Estimated by a model fitted to DFT

Crystal; Functional; Remark; Interfacial work of separation [J/m^2]
Fm-3m TaC(100) on P63/mmc Dy(10-11); surrogate r2SCAN+rVV10; -; 2.76
CrN(100) (Fm-3m) covered by InGaAs2(001) (P-4m2) [zincblende (100)]; surrogate r2SCAN+rVV10; -; 1.2
Ti5Te4(110) (I4/m) covered by Pt(110) (Fm-3m); surrogate r2SCAN+rVV10; -; 2.63
Bi2O2Se(103) (I4/mmm) covered by CsO(010) (Immm); surrogate r2SCAN+rVV10; -; 0.57
TmTl(110) (Pm-3m) covered by ZrSi2(021) (Cmcm); surrogate r2SCAN+rVV10; -; 2.29
Fm-3m LaS(100) on P63/mmc BN(0001); surrogate r2SCAN+rVV10; this method failed a lab check: work of separation; 0.42
Co(0001) on a VN(110) substrate; surrogate r2SCAN+rVV10; this method has passed no lab check, and failed one on pairs that react; 3.73
AuBr(001) (P42/ncm) covered by La2O2Se(0001) (P-3m1); surrogate r2SCAN+rVV10; -; 0.26
AgAlTe2(103) (I-42d) covered by Sc3InN(110) (Pm-3m); surrogate r2SCAN+rVV10; this method failed a lab check: work of separation; 1.86
Fm-3m Co2MnSi(111) on C2/m Ni3Sn4(100); surrogate r2SCAN+rVV10; -; 3.68
Ti3AlC2(0001) (P63/mmc) covered by Cu3Au(110) (Pm-3m); surrogate r2SCAN+rVV10; -; 3.95
Os(0001) on a Pb-terminated PbTiO3(100) substrate; surrogate r2SCAN+rVV10; this method failed a lab check: a work of adhesion's change between two substrates; 1.07
Co2AlSi2(0001) (P-3m1) covered by Ag(100) (Fm-3m); surrogate r2SCAN+rVV10; -; 2.09
RbLuSe2(0001) (R-3m) covered by GaAs(111)B (F-43m); surrogate r2SCAN+rVV10; -; 0.54
RbTmS2(10-14) (R-3m) covered by VH2(110) (Fm-3m); surrogate r2SCAN+rVV10; this method failed a lab check: work of separation; 1.28
AlN(0001)B (P63mc) covered by Mg(0001) (P63/mmc); surrogate r2SCAN+rVV10; this method failed a lab check: work of separation; 2.16